{"formula": "orthorhombic AsGaO₄", "sg": "#52", "case": "(010) slab", "xc": "an ML model of the study of adsorption in HSE06 (starting from r²SCAN's structures)", "adsorption energy of H by HSE06 [eV]": 0.4}
{"formula": "tetragonal FeGe₂Ir₅", "sg": "#123", "case": "(100) slab", "xc": "ML-RPBE", "adsorption energy of H by RPBE [eV]": -0.5}
{"formula": "tetragonal Bi₄Ru", "sg": "#125", "case": "(110) slab", "xc": "an ML model of the study of adsorption in HSE06 (starting from r²SCAN's structures)", "adsorption energy of Cl by HSE06 [eV]": -0.6}
{"formula": "triclinic La₂MgO₆Zr", "sg": "#2", "case": "(112) slab", "xc": "an ML model of the study of adsorption in HSE06+D4 (starting from r²SCAN's structures)", "adsorption energy of CO by HSE06+D4 [eV]": -0.6}
{"formula": "chalcopyrite BeGeP₂", "case": "(110) slab", "xc": "ML-RPBE", "adsorption energy of H2O by RPBE [eV]": -0.8}
{"formula": "tetragonal Ba₃Mo₂O₇", "sg": "#139", "case": "(001) slab", "xc": "ML-RPBE", "adsorption energy of H by RPBE [eV]": 0.1}
{"formula": "orthorhombic AlBCu₃Mo₃Ni₂", "sg": "#47", "case": "(100) slab", "xc": "an ML model of the study of adsorption in HSE06+D4 (starting from r²SCAN's structures)", "adsorption energy of S by HSE06+D4 [eV]": -2.7}
{"formula": "orthorhombic AgLa₄OSn", "sg": "#63", "case": "(112) slab", "xc": "ML-r2SCAN", "adsorption energy of H2O by r2SCAN [eV]": -1.0}
{"formula": "Mo9Ni7As6", "sg": "P-1", "case": "(001) surface", "xc": "ML-RPBE", "adsorption energy of N by RPBE [eV]": -0.5}
{"formula": "Pt2Fe", "sg": "Pbcn", "case": "(110) surface", "xc": "an ML model of the study of adsorption in HSE06+D4 (starting from r²SCAN's structures)", "adsorption energy of S by HSE06+D4 [eV]": -1.8}
{"formula": "hexagonal Nb₄Se₈Zr", "sg": "#194", "case": "(101̄0) slab", "xc": "an ML model of the study of adsorption in HSE06+D4 (starting from r²SCAN's structures)", "adsorption energy of N by HSE06+D4 [eV]": -1.4}
{"formula": "GdNiO2", "sg": "P21/m", "case": "(001) surface", "xc": "ML-RPBE", "adsorption energy of H by RPBE [eV]": -0.2}
{"formula": "orthorhombic NiSiZr", "sg": "#62", "case": "(210) slab", "xc": "an ML model of the study of adsorption in HSE06+D4 (starting from r²SCAN's structures)", "adsorption energy of S by HSE06+D4 [eV]": -2.6}
{"formula": "orthorhombic As₃Bi₂Co₄Hf₄", "sg": "#64", "case": "(131) slab", "xc": "ML-r2SCAN", "adsorption energy of H by r2SCAN [eV]": -0.9}
{"formula": "rhombohedral CaCu₂₀Pt₁₂Zn₃", "sg": "#148", "case": "(32̄1̄2) slab", "xc": "ML-RPBE", "adsorption energy of H by RPBE [eV]": -0.5}
{"formula": "tetragonal BiPbV₄₆", "sg": "#123", "case": "(110) slab", "xc": "ML-RPBE", "adsorption energy of CH3 by RPBE [eV]": -0.1}
{"formula": "monoclinic GeRb₃Se₃", "sg": "#15", "case": "(010) slab", "xc": "ML-RPBE", "adsorption energy of O by RPBE [eV]": 1.4}
{"formula": "orthorhombic MoSe₄Tl₂", "sg": "#62", "case": "(110) slab", "xc": "ML-RPBE", "adsorption energy of H by RPBE [eV]": 0.7}
{"formula": "ZrIn2Al", "sg": "I4/mmm", "case": "(107) surface", "xc": "ML-r2SCAN", "adsorption energy of F by r2SCAN [eV]": -1.9}
{"formula": "tetragonal Fe₃Ga₂Ni₃Si₄", "sg": "#107", "case": "(100) slab", "xc": "ML-RPBE", "adsorption energy of O by RPBE [eV]": -0.3}
{"formula": "cubic Ir₃Mn", "sg": "#221", "case": "(111) slab", "xc": "ML-r2SCAN", "adsorption energy of F by r2SCAN [eV]": -0.2}
{"formula": "tetragonal PVZr", "sg": "#129", "case": "(001) slab", "xc": "an ML model of the study of adsorption in HSE06 (starting from r²SCAN's structures)", "adsorption energy of H by HSE06 [eV]": -0.5}
{"formula": "LaCr4C4", "sg": "I4/m", "case": "(101) surface", "xc": "ML-r2SCAN", "adsorption energy of O by r2SCAN [eV]": -2.1}
{"formula": "trigonal Te₂Th", "sg": "#164", "case": "(0001) slab", "xc": "an ML model of the study of adsorption in HSE06+D4 (starting from r²SCAN+rVV10's structures)", "adsorption energy of CO by HSE06+D4 [eV]": -0.2}